Predictions of a model fitted to DFT for materials that may not exist:

| crystal | method | remark | static relative permittivity |
|---|---|---|---|
| amorphous Zr42Y38Nb20 oxide | ML-r2SCAN | a learned potential made the glass | 22 |
| Hf25.21Ti6.97Nb1O66.83 glass | ML-r2SCAN | a learned potential made the glass | 21 |
| magnesium-hydrogen glass (53 at.% Mg and 47 at.% H, density 2.019 g/cm³) | ML-r2SCAN | a learned potential made the glass | 11 |
| amorphous Ta71Ni29 oxide | ML-r2SCAN | a learned potential made the glass | 18 |
| Al32.8Mg6.6Si1.6O59 glass | ML-r2SCAN | a learned potential made the glass | 8 |
| Ta15.9Ba12.7Al7.6O63.8 glass | ML-r2SCAN | a learned potential made the glass | 13 |
| amorphous Hf95W5 oxynitride with 29% N | ML-r2SCAN | a learned potential made the glass | 23 |
| germanium-tellurium-sulfur glass (37 at.% Ge, 30 at.% Te and 33 at.% S) | ML-r2SCAN | a learned potential made the glass | 15 |
| Al40.7O55.7N3.6 glass | ML-r2SCAN | a learned potential made the glass | 9 |
| amorphous Sb35Ge6As54Se5 | ML-r2SCAN | a learned potential made the glass | 29 |
| Sc30.2Al11.6Mg1.3O42.7N14.2 glass | ML-r2SCAN | a learned potential made the glass | 18 |
| Nb24.7Hf8.7O42N24.7 glass | ML-r2SCAN | a learned potential made the glass | 28 |
| amorphous Si76B24 oxynitride with 47% N | ML-r2SCAN | a learned potential made the glass | 5.4 |
| Zr35.4La2.7O35.9N26 glass | ML-r2SCAN | a learned potential made the glass | 29 |
| Al25.3Hf8.7Si7.5O34.5N24 glass | ML-r2SCAN | a learned potential made the glass | 12 |
| Al25Si11Y1.9O62.2 glass | ML-r2SCAN | a learned potential made the glass | 7.5 |
| arsenic-tellurium-selenium glass (9 at.% As, 9 at.% Te and 82 at.% Se) | ML-r2SCAN | a learned potential made the glass | 11 |
| Si18.9Ge8.4Zn4.9Ti2.8O65 glass | ML-r2SCAN | a learned potential made the glass | 5.6 |
| Zr15.5Si9.3La6.5Ti3.1O65.6 glass | ML-r2SCAN | a learned potential made the glass | 17 |
| amorphous Se56Si31Bi8Zr5 oxide | ML-r2SCAN | a learned potential made the glass | 9 |
| germanium-arsenic-antimony-selenium glass (25 at.% Ge, 6 at.% As, 6 at.% Sb and 63 at.% Se) | ML-r2SCAN | a learned potential made the glass | 10 |
| Si20.8Ba16Zr3.2O51.5N8.4 glass | ML-r2SCAN | a learned potential made the glass | 11 |
| germanium-antimony-selenium glass (26 at.% Ge, 50 at.% Sb and 24 at.% Se) | ML-r2SCAN | a learned potential made the glass | 33 |
| Si24Pb14.1O62 glass | ML-r2SCAN | a learned potential made the glass | 9 |
| amorphous Al60B23Ta10Nb7 oxide | ML-r2SCAN | a learned potential made the glass | 9 |
| amorphous Ti77Bi23 oxide | ML-r2SCAN | a learned potential made the glass | 33 |
| La18.6Hf9.1Ti8.7O63.6 glass | ML-r2SCAN | a learned potential made the glass | 23 |
| amorphous Zn61Sn22Ga17 oxide | ML-r2SCAN | a learned potential made the glass | 14 |
| Ca37Al5.7B4.7O52.6 glass | ML-r2SCAN | a learned potential made the glass | 12 |
| Si20.5La9.7Zr7.1O48.2N14.4 glass | ML-r2SCAN | a learned potential made the glass | 14 |
| Sn19.9Ga9.8Ti5.2O65 glass | ML-r2SCAN | a learned potential made the glass | 15 |
| Al29.8Hf11.6O39.8N18.7 glass | ML-r2SCAN | a learned potential made the glass | 13 |